Fe₃NiO₆ in No. 4 | ML-r²SCAN+U and HSE06 | static dielectric constant ε_0 19.5
ordered Ge₀.₅Si₀.₅S₂ in No. 115 | ML-r²SCAN+rVV10 and PBEsol+U | static dielectric constant ε_0 7.9
AlMgYGeO₆ in No. 73 | ML-r²SCAN0 | static dielectric constant ε_0 10.7
AlFe₂Zr₂Sb in No. 122 | ML-r²SCAN | static dielectric constant ε_0 36.5
RuCa₂P₄ in No. 14 | ML-r²SCAN | static dielectric constant ε_0 22.7
Bi₂LuS₄Br in No. 123 | ML-r²SCAN | static dielectric constant ε_0 37.0
GaCr2Au3O12 in C2/m | ML-r²SCAN+U, with HSE06's ε∞ | static dielectric constant ε_0 7.4
LaSeF in No. 62 | ML-r²SCAN and r²SCAN+rVV10 | static dielectric constant ε_0 16.4